formula	space group	method	shear elastic modulus [GPa]
Cu₂GeO₃	Pma2	ML-r2SCAN meta-GGA	17.9
SiP₂	Pa3̄	ML-r2SCAN meta-GGA	89
AlAg12Sb3S9	P-1	ML-r2SCAN+rVV10	11.8
La4TcRu5	P2/m	ML-r2SCAN meta-GGA	27.4
CaMn₃O₆	P2₁/c	ML-r2SCAN+U	69
ScNb₅O₁₄	P1	ML-r2SCAN meta-GGA	68
Mg₂Ir₃PtSi₄	P4̄m2	ML-r2SCAN meta-GGA	46.5
HfTiMoNi	P4mm	ML-r2SCAN meta-GGA	49
Na₃CuC₄S₈	R3̄	ML-r2SCAN meta-GGA	7.8
LaC₆N₃	I4/mmm	ML-r2SCAN meta-GGA	24.2
Ba9Y4Ca2	P-3m1	ML-r2SCAN meta-GGA	7.7
KSr₃Ag₃Ru₂O₁₃	I4₁22	ML-r2SCAN meta-GGA	39.4